{"formula": "Np2NiRhO6", "sg": "P21/c", "xc": "ML-HSE06", "predicted band-gap energy [eV]": 2.14}
{"formula": "Mg2Ta2VO8", "sg": "C2/c, monoclinic", "case": "evaluated at temperature T = 300 K", "xc": "ML-r2SCAN+U", "κ_lat without phonon-isotope scattering [W/m-K]": 6.1}